ML-HSE06 gives RbAl3Ag3BC2O12 (#12) a birefringence δ of 0.08.
ML-HSE06 gives CuLi3O8 (copper lithium oxide) (#2) a birefringence δ of 0.40.
ML-r2SCAN gives BaSrBe2Zn2O9 (#14) a birefringence δ of 0.08.
ML-HSE06 predicts that Ba2MgSi2Se7 (#113) has a birefringence δ of 0.05.
ML-HSE06 predicts that AlNbO4 (Pnma) has a birefringence δ of 0.09.
ML-HSE06 gives InGa2Sb2As (Cc) a birefringence δ of 0.05.
ML-r2SCANh, of the electrons alone, at long wavelengths predicts that ZnNi4(CN2)5 (#5) has a birefringence δ of 0.63.
ML-r2SCAN and r2SCAN+rVV10 gives Zn5In2Te8 (zinc indium telluride) (#119) a birefringence δ of 0.02.
ML-r2SCAN gives Au2(Ti2O5)(TiO3)2 (#164) a birefringence δ of 0.36.
ML-HSE06, of the electrons alone, at long wavelengths predicts that CsSmPdO3 (cesium samarium palladium oxide) (#12) has a birefringence δ of 0.33.
ML-r2SCAN, of the electrons alone, at long wavelengths gives Tm2Te4O11 (#15) a birefringence δ of 0.24.
ML-HSE06 gives sodium chloride (#225) a birefringence δ of 0.00.